Surrogate-model predictions

Pd(111)/Sr-terminated SrSnO3(010) interface | ML-estimated r2SCAN+rVV10 (remark: this method failed a lab check: a work of adhesion's change between two substrates) | work of separation 1.03 J m-2
cubic Ni3Ge(111)/hexagonal Na3As(0001) interface | ML-estimated r2SCAN+rVV10 (remark: this method failed a lab check: work of separation) | work of separation 0.9 J m-2
hexagonal Zr(0001)/rhombohedral SbI3(0001) interface | ML-estimated r2SCAN+rVV10 (remark: this method failed a lab check: work of separation) | work of separation 1.86 J m-2
Fe(110)/PdSi(011) interface | ML-estimated r2SCAN+rVV10 (remark: this method has passed no lab check, and failed one on pairs that react) | work of separation 3.47 J m-2
cubic Co(100)/cubic Ag(100) interface | ML-estimated r2SCAN+rVV10 | work of separation 2.76 J m-2
orthorhombic IrGe(001)/hexagonal NiAs(10-10) interface | ML-estimated r2SCAN+rVV10 | work of separation 1.73 J m-2
F-43m CdSe(110) on R-3m B6As(10-11) | ML-estimated r2SCAN+rVV10 | work of separation 1.44 J m-2
CuPd(110)/Sc2O3(110) interface | ML-estimated r2SCAN+rVV10 (remark: this method failed a lab check: a work of adhesion's change between two substrates) | work of separation 1.21 J m-2
Pm-3m TmTl(111) on Im-3m Mo(110) | ML-estimated r2SCAN+rVV10 | work of separation 2.96 J m-2
tetragonal WSi2(001)/cubic Co(110) interface | ML-estimated r2SCAN+rVV10 | work of separation 4.18 J m-2
cubic ThTe(111)/cubic Ir2P(110) interface | ML-estimated r2SCAN+rVV10 | work of separation 3.5 J m-2
monoclinic TaS3(10-2)/hexagonal LiPd(10-10) interface | ML-estimated r2SCAN+rVV10 | work of separation 1.25 J m-2